Machine-learning estimates, not calculations

Compound	Method	Remark	Ideal work of separation [J m⁻²]
Pnma Ca2Ge (001) with a Pnma Nb2C (100) overlayer	estimated r²SCAN+rVV10	this method failed a lab check: work of separation	2.04
Pm-3m PbTiO3 (100) with a P6/mmm YB2 (11-20) overlayer	estimated r²SCAN+rVV10	this method failed a lab check: work of separation	2.7
Fm-3m ScB12 (110) with a P6_3/mmc Ti2AlN (0001) overlayer	estimated r²SCAN+rVV10	-	5.72
P4/nmm TaMoN(001) on I4/mmm ZrAl3(001)	estimated r²SCAN+rVV10	-	2.02
Pm-3m PaIr3 (100) with an I4_1/amd Sn (110) overlayer	estimated r²SCAN+rVV10	-	3.72
Fm-3m Na2O (110) with an I4/mmm Ca2ZnN2 (110) overlayer	estimated r²SCAN+rVV10	-	0.74
Fm-3m NaBr (100) with a Fddd TiGe2 (010) overlayer	estimated r²SCAN+rVV10	this method failed a lab check: work of separation	0.32
Im-3m Li (100) with an I4/mcm Nb5Ge3 (110) overlayer	estimated r²SCAN+rVV10	-	2.28
P-62m TaN (10-11) with a Fd-3m LaRh2 (110) overlayer	estimated r²SCAN+rVV10	-	3.12
Fm-3m Cs2ZrCl6 (100) with an Ia-3 Lu2O3 (100) overlayer	estimated r²SCAN+rVV10	-	0.65
P-3m1 MgI2(0001) on R-3m Bi2GeTe4(0001)	estimated r²SCAN+rVV10	-	0.21
Im-3m Mo (110) with a Pm-3m TiIr3 (100) overlayer	estimated r²SCAN+rVV10	-	5.9
Re(0001) on LaOCl(001) (matlockite structure)	estimated r²SCAN+rVV10	this method failed a lab check: a work of adhesion's change between two substrates	0.62
Pd (111) on top of V-terminated V3Si (111) (A15 structure)	estimated r²SCAN+rVV10	this method has passed no lab check, and failed one on pairs that react	4.61
Fd-3m C (110) with a P3_121 BiPO4 (0001) overlayer	estimated r²SCAN+rVV10	-	1.25
P6_3mc BeO (11-20) with a P2_1/c MoO2 (010) overlayer	estimated r²SCAN+rVV10	this method failed a lab check: work of separation	0.41